Output of a DFT surrogate for possibly hypothetical materials (not calculations).

With ML-r²SCAN+rVV10, we obtain for a neutral Va(Sn) center in Mo1 O6 Sn3 in C2/c (Sn-rich conditions) an E_f of 2.8 eV.
With ML-r²SCAN+rVV10, we obtain for P4/nmm BiOF(001) on R-3m KBiS2(10-14) (remark: this method failed a lab check) a work per unit area to separate the interface into two free surfaces of 0.5 J m⁻².
With ML-HSE06, we obtain for vanadium on the Sn site in stannite-type copper magnesium tin sulfide (remark: further charges may be stable) a transition level ε(0/−1) measured from the VBM of 0.6 eV.
With ML-r²SCAN+rVV10 with HSE06 band edges, we obtain for orthorhombic Pd3B(001)/orthorhombic CaCl2(100) (remark: this method failed a lab check) a Schottky barrier to the conduction band of 3.3 eV.
Calculations on the (20-21) face of Al2 O7 Zn4 in P6_3/mmc with ML-r2SCAN yield a surface energy per unit area of 1.3 J m⁻².
With ML-r2SCAN, we obtain for a-ZrCoAlB (atomic ratio Zr:Co:Al:B = 72:11:10:7) (remark: a learned potential made the glass) a formation energy per atom of -0.1 eV per atom.
Calculations on a solid solution of gold in tantalum at a temperature of 600 K with ML-r2SCAN yield a Gibbs energy of GB segregation of -0.5 eV.
Calculations on a Sc(In) center in indium arsenide in P6_3mc with ML-r²SCAN+rVV10 with HSE06 band edges (remark: further charges may be stable) yield a transition level ε(0/−1) measured from the VBM of 1.1 eV.
Calculations on Sr7Rh4SO16 in P1 with ML-r²SCAN+U yield an effective hole mass of 12 m0.
Calculations on Ca1 Te3 in P1 with ML-TASK yield an estimated energy gap of 0.8 eV.
Calculations on Y3Fe4Sb5As6 in P2 with ML-r2SCAN yield a bulk resistivity at room temperature of 102 micro-ohm cm.
Calculations on Co2 In1 Zr1 in Fm-3m with ML-r2SCAN yield a bulk modulus of 141 GPa.
Calculations on the (21-31) face of Be1 Sn1 in P6/mmm with ML-r2SCAN yield a r²SCAN adsorption energy of N of -0.8 eV.
With ML-r²SCAN with HSE06 band edges, we obtain for an Al/diamond(111) stack (remark: this method failed a lab check) a Schottky barrier to the conduction band of 4.4 eV.
Calculations on the (051) surface of Si7H28C21Se2O2 in P21 with ML-r²SCAN+rVV10 yield a surface energy per unit area of 0.1 J m⁻².
With ML-r2SCAN, we obtain for Ba2 Ge1 O2 S2 in I2_13 a static dielectric constant of 11.
With ML-r²SCAN on a learned potential's paths, we obtain for Mg vacancy hopping in magnesium silicon nitride in Pna2_1 (ion charge: 2, path: the easiest) a diffusion barrier of 0.6 eV.
Calculations on Y3Ni3Ge in C2/m with ML-r2SCAN yield an E_form of -0.5 eV per atom.
Calculations on Ge3P2Te in P-3m1 with ML-r2SCAN yield an ω_p of 5.9 eV.
Calculations on the interface between Re(0001) and Al-terminated 211 MAX-structured Ti2AlC(0001) with ML-r²SCAN+rVV10 (remark: this method failed a lab check) yield a reversible work per unit area to separate the interface into two free surfaces of 4.2 J m⁻².
With ML-r²SCAN with HSE06 band edges, we obtain for an As(Tc) center in As1 Tc1 in P2_13 (remark: further charges may be stable) a transition level ε(+1/0) measured from the VBM of 0.4 eV.
With ML-RPBE, we obtain for the (101) surface of Ca2In in Pnma an adsorption energy of atomic nitrogen at the GGA-RPBE level of -1.0 eV.
With ML-r2SCAN, we obtain for the (0 1 0) face of Ag1 Al2 in Pnma an E_vac − E_F of 4.3 eV.
With ML-r2SCAN, we obtain for Ca2 Ir1 Mg1 O6 in P1 a static dielectric constant of 18.